The numbers that follow are not calculations or measurements: all are machine-learned estimates of what the specified method would give. Some random noise has been added.

The ML-estimated HSE06 functional places the binding energy (energy released when two neutral defects form a neutral pair) for H occupying one Ge site and substitutional vanadium on the Ge site on neighbouring sites in SiGe at 2.11 eV.
ML-estimated r2SCAN+rVV10 | V-ended SrVO3(001) (cubic perovskite structure) covered first with 4.6e14 atoms/cm² of B and then with Mo(110) (remark: this method has passed no lab check, and failed one on pairs that react) | relaxed work of separation (impurity left on the energetically preferred surface) | 2.80 J/m2
Our ML-estimated r2SCAN estimate of the dopant segregation energy for a single Sc interstitial placed at the Na (bcc)-on-Ge(111) interface (remark: an idealized interface) is about -1.0 eV.
For SiGe, ordered as zinc blende (the real alloy is random) with a single O atom replacing Ge sitting right next to the Ag_i defect, the pairing energy (isolated neutral defects minus neutral pair, positive if bound) at the ML-estimated HSE06 level of theory is 1.5 eV.
Our ML-estimated r2SCAN estimate of the best-site segregation energy for Sn occupying one Si site in the interfacial region of Zr5Ge3 (Mn5Si3 type)/Si(111) (remark: an idealized interface) is -0.1 eV.
For reference, the ML-estimated r2SCAN segregation energy per atom (most stable interface position minus a position inside the semiconductor) for Mn at an interstitial site where VGe2 meets Si(111) (remark: an idealized interface) is -2.4 eV.
Our ML-estimated r2SCAN estimate of the relaxed work of separation (cost per unit area of detaching the film, with the impurity on the more favourable face) for the NiAl(110)/Y-ended aluminium diboride-type YB2(0001) interface after the addition of a sheet density of 1.2e15 Cr atoms per cm² (remark: not checked against measurements) is 2.6 J/m2.
